# A fitted model's guesses for real and hypothetical materials

When EuCo₂B₄Ru₂ in P4₂/n is calculated with ML-r2SCAN, the modulus of elasticity in shear is 107 GPa. When glassy Co₅₁Ga₁₉B₃₀ is calculated with ML-r2SCAN (remark: a learned potential made the glass), the density ρ is 7.8 g cm⁻³. We ran ML-r2SCAN+rVV10 on ScCoNi3As4 in Amm2 and found that its ħω_p is 3.5 eV. We ran ML-r2SCAN on the (0001) surface of Cs4BeBi2 in R-3m and found that its E_vac − E_VBM is 2.2 eV. When an ordered Hf₁.₅Zr₁.₅ZnSe₀.₅S₀.₅(111) slab in Cmcm is calculated with ML-r2SCAN, the specific surface energy is 1.7 J/m2. When In0.3125Ga0.6875As0.3125Sb0.6875/In0.0625Al0.9375As on GaSb(001) is calculated with ML-HSE06+SOC (remark: this method failed a lab check), the valence band offset (In₀.₃₁₂₅Ga₀.₆₈₇₅As₀.₃₁₂₅Sb₀.₆₈₇₅ relative to In₀.₀₆₂₅Al₀.₉₃₇₅As) is 0.7 eV. We ran ML-r2SCAN+rVV10 with HSE06 band edges on Fm-3m Pt(111) on F-43m NbFeSb(100) (remark: this method failed a lab check) and found that its barrier height ΦBn is 0.5 eV. We ran ML-r2SCAN+rVV10 on SrZrNi2As2 in P63/mmc and found that its estimated bandgap energy is 0.0 eV.